Values estimated by a neural network for materials that may not exist (not simulated directly):

- Mo(110) on BeAl2O4(101) (olivine structure): ML-r2SCAN+rVV10 with HSE06 band edges Φ_Bn 4.16 eV
- CoAl(110) on SiO2(101) (α-cristobalite structure): ML-r2SCAN+rVV10 with HSE06 band edges Φ_Bn 3.92 eV